Estimated by a model fitted to DFT

- zinc-blende BAs, Hf-Ge pair (HfB–GeB): ML-HSE06 hybrid DFT Eb (positive = bound) for Ge_B^+ + Hf_B^+ + 2 e⁻ -> (Ge_B-Hf_B)^0 -0.31 eV
- monoclinic HfO2 (space group P21/c), interstitial Ni next to interstitial O: estimated HSE06 hybrid DFT Eb (positive = bound) for neutral pair from neutral constituents 2.23 eV
- Si, Na-O pair (Na_i–O_Si): ML-predicted HSE06 hybrid DFT Eb (positive = bound) for O_Si^0 + Na_i^+ -> (O_Si-Na_i)^+ 0.9 eV
- molybdenite (MoS2) (space group P6_3/mmc, hexagonal), Cl-Nb pair (Cl_i–Nb_Mo): ML-predicted HSE06 hybrid DFT Eb (positive = bound) for neutral pair from neutral constituents 1.62 eV
- h-BN (space group P63/mmc), vacancy of N next to interstitial Li: ML-estimated HSE06 hybrid DFT Eb (positive = bound) for Fermi level at the valence band maximum -0.68 eV
- wurtzite ZnO (space group P63mc), Ag on Zn's site next to a vacancy of Zn: estimated HSE06 hybrid DFT Eb (positive = bound) for neutral pair from neutral constituents 0.8 eV
- 4H-SiC (space group P63mc), Al on C's site next to interstitial Cr: surrogate HSE06 hybrid DFT Eb (positive = bound) for Al_C^+ + Cr_i^2+ -> (Al_C-Cr_i)^3+ 0.68 eV
- α-Al2O3, H-Fe pair (H_i–Fe_Al): ML-HSE06 hybrid DFT Eb (positive = bound) for neutral pair from neutral constituents 3.04 eV
- GaN, Ga-Be pair (Ga_i–Be_Ga): ML-estimated HSE06 hybrid DFT Eb (positive = bound) for Be_Ga^- + Ga_i^+ -> (Be_Ga-Ga_i)^0 2.3 eV
- zinc-blende SiGe (space group F-43m), B on Si's site next to interstitial N, an ordered alloy: estimated HSE06 hybrid DFT Eb (positive = bound) for B_Si^- + N_i^0 -> (B_Si-N_i)^- 0.44 eV
- wurtzite AlN (space group P63mc), As on N's site next to Zn on Al's site: estimated HSE06 hybrid DFT Eb (positive = bound) for As_N^+ + Zn_Al^- -> (As_N-Zn_Al)^0 1.29 eV
- beta-Si3N4, Li-Ga pair (Li_i–Ga_Si): surrogate HSE06 hybrid DFT Eb (positive = bound) for neutral pair from neutral constituents 5.43 eV
- monoclinic ZrO2, Te-Sc pair (TeO–ScZr): surrogate HSE06 hybrid DFT Eb (positive = bound) for Sc_Zr^- + Te_O^4+ -> (Sc_Zr-Te_O)^3+ 1.67 eV
- cuprite Cu2O, vacancy-F pair (VO–FO): ML-HSE06 hybrid DFT Eb (positive = bound) for F_O^+ + v_O^0 -> (F_O-v_O)^+ -0.08 eV
- hexagonal La2O3 (space group P-3m1), vacancy of O next to interstitial Cl: ML-HSE06 hybrid DFT Eb (positive = bound) for Fermi level at the conduction band minimum 0.55 eV
- zircon-type HfSiO4, Zr-B pair (ZrSi–BSi): ML-HSE06 hybrid DFT Eb (positive = bound) for B_Si^+ + Zr_Si^0 -> (B_Si-Zr_Si)^+ 0.66 eV
- beta-Ga2O3 (space group C2/m), La on Ga's site next to N on O's site: surrogate HSE06 hybrid DFT Eb (positive = bound) for La_Ga^0 + N_O^4+ -> (La_Ga-N_O)^4+ -0.32 eV
- HfZrO4 (space group Pc), B on Hf's site next to Si on Hf's site, an ordered alloy: ML-predicted HSE06 hybrid DFT Eb (positive = bound) for B_Hf^2+ + Si_Hf^+ -> (B_Hf-Si_Hf)^3+ 0.87 eV
- Si2N2O (space group Cmc2_1, orthorhombic), Ti-F pair (TiSi–FN): ML-HSE06 hybrid DFT Eb (positive = bound) for neutral pair from neutral constituents 1.2 eV
- α-SnO (space group P4/nmm, tetragonal), H-Fe pair (H_i–Fe_i): surrogate HSE06 hybrid DFT Eb (positive = bound) for Fermi level at the conduction band minimum 0.41 eV
- rhombohedral LaAlO3, Nb-C pair (NbAl–CLa): ML-estimated HSE06 hybrid DFT Eb (positive = bound) for C_La^3+ + Nb_Al^2+ -> (C_La-Nb_Al)^5+ 0.01 eV
- quartz-type GeO2, Te-Si pair (TeO–SiGe): ML-predicted HSE06 hybrid DFT Eb (positive = bound) for neutral pair from neutral constituents -0.07 eV
- InGaZnO4 (space group P2/m, monoclinic), Zr-Na pair (ZrZn–NaGa), long-range-ordered alloy: estimated HSE06 hybrid DFT Eb (positive = bound) for Na_Ga^- + Zr_Zn^2+ -> (Na_Ga-Zr_Zn)^+ 0.96 eV
- zinc-blende ZnS, N-Hf pair (NS–HfZn): surrogate HSE06 hybrid DFT Eb (positive = bound) for Hf_Zn^2+ + N_S^- -> (Hf_Zn-N_S)^+ 1.45 eV